Surrogate-model predictions

| Crystal | Theory | Remark | Work of separation W_sep [J/m²] |
|---|---|---|---|
| Ta(110) [Im-3m] deposited on TaB2(10-12) [P6/mmm] | surrogate r2SCAN+rVV10 | - | 4.6 |
| LuNbO4(22-1) [C2/c] deposited on Sb2Te3(0001) [R-3m] | surrogate r2SCAN+rVV10 | - | 0.4 |
| CoSi2(110) [Fm-3m] deposited on Pd16S7(110) [I-43m] | surrogate r2SCAN+rVV10 | - | 3.1 |
| TiAl(101) [P4/mmm] deposited on Sr2Nb5O9(001) [P4/mmm] | surrogate r2SCAN+rVV10 | - | 1.8 |
| Ti3O(0001) [P-31c] deposited on V2AlC(0001) [P63/mmc] | surrogate r2SCAN+rVV10 | - | 5.3 |
| Ta5Si3(110) [I4/mcm] deposited on ZrCoBi(110) [F-43m] | surrogate r2SCAN+rVV10 | this method failed a lab check: work of separation | 3.1 |
| MnPt(101) [P4/mmm] deposited on NbBO4(110) [I41/amd] | surrogate r2SCAN+rVV10 | this method failed a lab check: work of separation | 1.7 |
| I4/mcm V5Si3(100) on F-43m ScAuSn(110) | surrogate r2SCAN+rVV10 | this method failed a lab check: work of separation | 3 |
| Zr3O(0001) [R-3c] deposited on ScNi2(111) [Fd-3m] | surrogate r2SCAN+rVV10 | - | 4.5 |
| Cu3Ge(001) [Pmmn] deposited on PtSb(10-10) [P63/mmc] | surrogate r2SCAN+rVV10 | - | 1.4 |
| CaAg(001) [Cmcm] deposited on YOF(0001) [R-3m] | surrogate r2SCAN+rVV10 | this method failed a lab check: work of separation | 0.6 |
| TaSi2(0001) [P6422] deposited on Fe3Al2Si3(001) [P-1] | surrogate r2SCAN+rVV10 | this method failed a lab check: work of separation | 4.2 |
| Nb2C(011) [Pnma] deposited on Mg(10-11) [P63/mmc] | surrogate r2SCAN+rVV10 | - | 2.4 |
| Rh2P(111) [Fm-3m] deposited on RbCl(100) [Fm-3m] | surrogate r2SCAN+rVV10 | this method failed a lab check: work of separation | 0.5 |
| Cmcm TaB(010) on I4/mmm In(110) | surrogate r2SCAN+rVV10 | - | 3.2 |
| MgCu2(100) [Fd-3m] deposited on SrSiO3(100) [C2/c] | surrogate r2SCAN+rVV10 | this method failed a lab check: work of separation | 0.8 |
| Mo3Si(110) [Pm-3n] deposited on W2C(010) [Pbcn] | surrogate r2SCAN+rVV10 | - | 5.7 |
| HfRu(111) [Pm-3m] deposited on Ta2AlC(0001) [P63/mmc] | surrogate r2SCAN+rVV10 | - | 5.1 |
| Nb2Se3(10-1) [P21/m] deposited on CaCl2(100) [Pnnm] | surrogate r2SCAN+rVV10 | this method failed a lab check: work of separation | 0.2 |
| Nb(111) [Im-3m] deposited on V3Ge(111) [Pm-3n] | surrogate r2SCAN+rVV10 | - | 4.4 |
| Fm-3m Ag(111) on Fm-3m Fe3Al(110) | surrogate r2SCAN+rVV10 | - | 2.7 |
| K(110) [Im-3m] deposited on ZrS3(001) [P21/m] | surrogate r2SCAN+rVV10 | this method failed a lab check: work of separation | 1.1 |
| ZrB2(11-20) [P6/mmm] deposited on FePt(100) [P4/mmm] | surrogate r2SCAN+rVV10 | - | 4.7 |
| Fm-3m NbN(100) on P4/nmm Ta2Se(001) | surrogate r2SCAN+rVV10 | - | 1 |
| Pnma IrGe(101) on I41/amd ScVO4(101) | surrogate r2SCAN+rVV10 | this method failed a lab check: work of separation | 0.7 |
| Nb3B2(110) [P4/mbm] deposited on Ta2Ni(110) [I4/mcm] | surrogate r2SCAN+rVV10 | - | 5.4 |
| Pnma SrCaGe(001) on Fddd Sc2S3(001) | surrogate r2SCAN+rVV10 | - | 1.1 |
| P4/nmm BiOI(001) on I-4 Cu2ZnSnS4(100) | surrogate r2SCAN+rVV10 | - | 0.2 |
| Hf2S(10-12) [P63/mmc] deposited on ZrN(100) [Fm-3m] | surrogate r2SCAN+rVV10 | - | 3.1 |
| SiTe2(0001) [P-3m1] deposited on ThTe(110) [Pm-3m] | surrogate r2SCAN+rVV10 | - | 1.6 |
| Ti3AlN(100) [Pm-3m] deposited on GaAs(110) [F-43m] | surrogate r2SCAN+rVV10 | this method failed a lab check: work of separation | 1.7 |
| Ru(10-10) [P63/mmc] deposited on BeTe(110) [F-43m] | surrogate r2SCAN+rVV10 | this method failed a lab check: work of separation | 2 |